Subject: Mn2.66Rh4.64Ru0.36B2 ML-estimated Debye temperature
Hi, the value is 370 K.
Inset: V0.67Hf0.33; ML-estimated Debye temperature θ_D = 217 K.
OK so Ni1.6Rh0.4 has an ML-estimated Debye temperature of 417 kelvin.
Recall: the ML-estimated characteristic Debye temperature of Ir0.72Sn0.18Sb0.84Se is 213 K.
Thanks — so Sn0.5Ca0.5S has an ML-estimated Debye θ of 313 K, right?
The accepted ML-estimated Debye temperature Θ_D of HfFe0.3Al1.7 is 369 kelvins.
> what's the room-temperature ML-estimated Debye temperature of Mn4O9V2?
430 K
One useful number: Li0.88Nb3O2.06N1.94 has an ML-estimated Debye temperature Θ_D of 495 K.